Learned estimates of DFT results (not first-principles results):

Q: What does ML-DFT (r2SCAN) give for La1 Lu2 Sc1 Te6 (Cmc2₁)?
A: The average electron effective mass is 0.78 m₀.

Q: What does ML-r2SCAN+rVV10 give for the (001) surface of Ag1 Cu1 F4 (P2₁/c)?
A: The E_surf is 0.57 J/m^2.

Q: What does ML-DFT (r2SCAN) give for a dilute Al solute in Ge (Fm-3m)?
A: The solution energy E_sol (elemental solute reference) is 0.20 eV.

Task: estimate the ML-r2SCAN with HSE06 band edges result for InGaP₂(001) with a Ni₂Ga₃ overlayer (remark: this method failed a lab check).
Answer: n-type SBH 0.86 eV

Q: What does ML-DFT (r2SCAN) give for amorphous Si80Sr10Ta6Ti4 oxynitride with 37% N (remark: a learned potential made the glass)?
A: The estimated band gap including tail states is 2.34 eV.

Q: What does ML-r2SCAN+rVV10 with HSE06 band edges give for the VTe₂/monolayer MoSi₂N₄ contact (remark: this method failed a lab check)?
A: The n-type SBH is 1.12 eV.

Task: estimate the ML-DFT (r2SCAN) result for the point defect V_O⁰ in C₁₃H₁₄O₃ (P1̄) (O-rich).
Answer: defect formation enthalpy ΔH_f 2.57 eV

Task: estimate the ML-DFT (r2SCAN) result for Ag2 O6 S3 (C2/c).
Answer: static dielectric constant 7.6

Task: estimate the ML-DFT (r2SCAN) result for Ba2 Na1 Se1 (P4/nmm).
Answer: bulk elastic modulus 14.0 GPa

Task: estimate the ML model of a dielectric-dependent hybrid + spin-orbit coupling result for the junction between SrHfO₃ and CaₓPb₁₋ₓZrO₃ (x = 0.5) on BiIn₀.₅Y₀.₅O₃(001) (remark: this method failed a lab check).
Answer: valence-band edge of SrHfO₃ above that of Ca₀.₅Pb₀.₅ZrO₃ -1.38 eV

Task: estimate the ML-r2SCAN+rVV10 result for the (101̄8) surface of ordered RuSe₁.₅S₀.₅ (P3̄m1).
Answer: workfunction 5.11 eV

Task: estimate the ML-HSE06 + spin-orbit coupling result for In0.9375Al0.0625As0.875Sb0.125/In0.625Ga0.375As on In0.875Al0.125As(001) (remark: this method failed a lab check).
Answer: valence-band edge of In₀.₉₃₇₅Al₀.₀₆₂₅As₀.₈₇₅Sb₀.₁₂₅ above that of In₀.₆₂₅Ga₀.₃₇₅As 0.08 eV

Q: What does ML-r2SCAN+rVV10 on a learned potential's paths give for H diffusion via vacancies in C₁₈H₁₂O₆Si (P1̄) (ion charge: 2, path: the easiest)?
A: The activation barrier for hopping is 0.83 eV.

Q: What does ML-DFT (r2SCAN) give for Ca3SnH2 (Cmcm)?
A: The average electron effective mass is 0.29 m₀.

Task: estimate the ML model of a dielectric-dependent hybrid + spin-orbit coupling result for NaTa0.5Sb0.5O3/CaSn0.25Ti0.75O3 on BiAl0.75Sc0.25O3(001) (remark: this method failed a lab check).
Answer: conduction-band edge of CaSn₀.₂₅Ti₀.₇₅O₃ above that of NaTa₀.₅Sb₀.₅O₃ -0.76 eV

Q: What does an ML model of an optimally tuned hybrid with spin-orbit coupling give for ScAlGe2Te5 (P-42m)?
A: The estimated band gap is 0.90 eV.

Q: What does ML-r2SCAN+rVV10 with HSE06 band edges give for Cmcm ZrSi2(021) on Pnma YAlO3(100) (remark: this method failed a lab check)?
A: The n-type SBH is 2.90 eV.

Q: What does ML-DFT (r2SCAN) give for Li7 Mn7 Se21 Y4 (P4/m)?
A: The intrinsic resistivity at 300 K is 140 μΩ cm.

Task: estimate the ML-DFT (r2SCAN) result for the (0001) surface of O6 Ru2 Sr1 (P3̄1m).
Answer: ionization potential (IP) 3.77 eV

Q: What does ML-r2SCAN+rVV10 give for As12 Cl3 H9 N3 Zr1 (P1̄)?
A: The valence-band hole effective mass is 5.3 m₀.

Q: What does ML-DFT (r2SCAN) give for Ge1 O12 Si1 Tl2 V3 (C2/c) (remark: without LO-TO splitting)?
A: The highest-frequency Γ mode without LO–TO splitting is 1042 cm⁻¹.

Task: estimate the ML-DFT (r2SCAN) result for Ba3Y2Sn2B3 (I4/mmm).
Answer: intrinsic resistivity at 300 K 85 μΩ cm

Q: What does ML-r2SCAN+rVV10 with HSE06 band edges give for Pm-3m CuAu3(100) on R-3m NaN3(11-20), fit 2 (remark: this method failed a lab check)?
A: The n-type SBH is 2.86 eV.

Q: What does ML-DD-RSH-CAM give for the point defect Sb_Sn in As6 Ca5 Sn2 (Pbam) (remark: further charges may be stable)?
A: The transition level ε(+/0) measured from the VBM is 0.62 eV.